Q: What does ML-r2SCAN meta-GGA give for AcIn₃Zn₅Zr₂ (I4/m)?
A: The ε_2^inter(5 eV) is 8.1.